Estimates, from a fitted model

# ML-estimated static dielectric constant; ML-estimated melting temperature [K]
Ba11Se4SO18 (I-4m2) = 13 1567
Al2Ni4Se3O16 = 7.4 1411
ClISr = 9 975
GdAg2I5 = 9 786
TmZnHO3 = 13 1473
K4Ru2Br10O = 10 653
Sr2CaGe2O7 = 10 1772
NaZnVO4 = 8 1135
GdCo0.6Cu0.4O2.968 = 20 1762
Nb2SnO7 = 32 1701
Ti0.89Sn0.11PbO3 = 130 1357
BaTa2Bi2Se9 = 62 1278
Gd2SeS2 = 16 1917
SeBr2 = 6.0 384
LaMg2SbO6 (P21/c) = 15 2091
ordered CeCa0.5Sr0.5O3 = 22 2158